At the ML-r²SCAN level, Zr$_3$NiPtLaGe$_3$ in P4$_2$/mmc shows a T$_D$ of 341 K.
At the ML-r²SCAN+rVV10 level, Ba$_6$Cu$_2$OF in Fm$\bar{3}$m shows a T$_D$ of 171 K.
At the ML-r²SCAN level, La9B3O2 in P-3m1 shows a T$_D$ of 203 K.
According to ML-r²SCAN, CaZnGe$_2$As$_4$ in I$\bar{4}$2m has a T$_D$ of 198 K.
At the ML-r²SCAN+rVV10 level, TiPS in Immm shows a T$_D$ of 629 K.
According to ML-r²SCAN, La$_3$Au$_2$In$_4$ in C2/m has a T$_D$ of 220 K.
According to ML-r²SCAN+rVV10, Sb$_2$Se in C2/m has a T$_D$ of 201 K.
According to ML-r²SCAN, Ta$_7$Ti$_3$V$_7$In$_{14}$Co in P4mm has a T$_D$ of 313 K.
At the ML-r²SCAN level, LaYHfSb$_3$Pd$_4$ in I4/m shows a T$_D$ of 238 K.
According to ML-r²SCAN+rVV10, Ba$_6$PTe$_4$ in Cmcm has a T$_D$ of 166 K.
According to ML-r²SCAN+U, ScNb$_3$Sb$_8$O$_{24}$ in C2/c has a T$_D$ of 474 K.
At the ML-r²SCAN level, LaPd$_3$Zn$_2$ in P6/mmm shows a T$_D$ of 302 K.
According to ML-r²SCAN, ScMn$_6$Pt$_6$ in P6/mmm has a T$_D$ of 333 K.
At the ML-r²SCAN level, La$_2$Cu$_5$Ge$_3$ in Ibam shows a T$_D$ of 310 K.
At the ML-r²SCAN+rVV10 level, LaCa in Fm-3m shows a T$_D$ of 182 K.
According to ML-r²SCAN, ZnVAsO6 in P312 has a T$_D$ of 521 K.
At the ML-r²SCAN level, Sc$_5$Mg$_4$Ga in P4/mmm shows a T$_D$ of 389 K.
At the ML-r²SCAN level, Pd$_3$Bi in Pmma shows a T$_D$ of 197 K.
At the ML-r²SCAN level, BaSr$_7$Mg$_4$Si$_{14}$Ge$_2$Pd$_{12}$ in Immm shows a T$_D$ of 336 K.
At the ML-r²SCAN level, Mn5Al3 in C2/m shows a T$_D$ of 468 K.
According to ML-r²SCAN, HfZr2B4 in Immm has a T$_D$ of 703 K.
At the ML-r²SCAN+rVV10 level, LaGaSe$_2$ in Cm shows a T$_D$ of 286 K.
At the ML-r²SCAN+U level, (NH4)2VO(P2O7) in P4bm shows a T$_D$ of 515 K.
According to ML-r²SCAN, Mg$_2$B$_3$Pd$_6$Pt$_3$Rh in P4/nmm has a T$_D$ of 335 K.
At the ML-r²SCAN level, Zr$_4$C$_3$ in R3m shows a T$_D$ of 508 K.
According to ML-r²SCAN, Ti$_5$RhMn$_2$ in P$\bar{4}$m2 has a T$_D$ of 369 K.
At the ML-r²SCAN level, La$_2$Cu$_2$B$_2$C in C2/m shows a T$_D$ of 322 K.
At the ML-r²SCAN+rVV10 level, C$_{26}$H$_{40}$S$_2$ in P$\bar{1}$ shows a T$_D$ of 346 K.
At the ML-r²SCAN level, SnPd2ZnAs in P4/nmm shows a T$_D$ of 208 K.
At the ML-r²SCAN level, Ca$_3$Ni$_8$Cu$_4$ in P6$_3$mc shows a T$_D$ of 384 K.
At the ML-r²SCAN level, Ca$_5$Y$_3$Zn$_6$Ag$_2$Rh$_{12}$ in P4mm shows a T$_D$ of 291 K.
According to ML-r²SCAN, Sc$_3$Mg$_2$AgAu$_2$In in Amm2 has a T$_D$ of 268 K.